Read every value below as a machine-learned estimate of what the stated method would give, not as a calculation or measurement. Some random noise has been added.

Note on the O-on-N substitution with the Co_i defect as its nearest neighbour in GaN (P63mc): binding energy (drop in energy from two distant neutral defects to one neutral pair) with ML-estimated HSE06 is 0.92 eV.
ML-estimated r2SCAN+rVV10 | Zn(0001) in contact with molybdenum disilicide-type MoSi2(110) across an interface containing B at an areal density of 4.2 nm^-2 (remark: this method has passed no lab check, and failed one on pairs that react) | film-substrate work of separation (including relaxation, with the impurity remaining on the surface where it is more stable) | 2.1 J/m²
Density functional theory with ML-estimated r2SCAN puts the bulk-to-interface transfer energy (dopant energy at the best interface site minus that in the semiconductor) for the Co interstitial located at the SiGe(001)/Sb boundary (remark: an idealized interface) at about -1.4 eV.
Our ML-estimated r2SCAN estimate of the relaxed work of separation (cost per unit area of detaching the film, with the impurity on the more favourable face) for Cr(110) bonded to α-cristobalite-type SiO2(111) with 12.4 atoms of B per square nanometre in between (remark: not checked against measurements) is 0.2 J/m².
The value we adopt for the ML-estimated r2SCAN interfacial dopant segregation energy of one vanadium atom in an interstitial position placed at the YZn-on-SiGe(001) interface (remark: an idealized interface) is -2.10 eV.
The ML-estimated r2SCAN prediction for the energy of segregation (dopant at the optimal interface site minus dopant in the semiconductor) of the amorphous Zr0.7La0.3O1.85/Si(001) heterointerface hosting a single N atom replacing Si (remark: an idealized interface; a learned potential made the glass) is -2.1 eV.
This section concerns substitutional Ta on the Si site adjacent to Zr occupying one Si site in silicon, whose binding energy (energy released when two neutral defects form a neutral pair) in ML-estimated HSE06 is 2.5 eV.
Our ML-estimated HSE06 estimate of the defect-defect binding energy for a pair of adjacent defects in InP (F-43m) comprising Si occupying one P site and Na at a site normally held by In (remark: all defects neutral) is about -0.1 eV.
When a single Fe interstitial at the interface of HfN on Si(111) (remark: an idealized interface) is treated with ML-estimated r2SCAN, the dopant segregation energy (positive if the dopant prefers the semiconductor interior to every interface site) is about -1.3 eV.
Using ML-estimated r2SCAN, we find that the segregation energy (dopant energy at the best interface site minus that inside the semiconductor) for the Bi-on-Si substitution sitting between the IrSn2 film and the Si(110) surface (remark: an idealized interface) is about -1.2 eV.
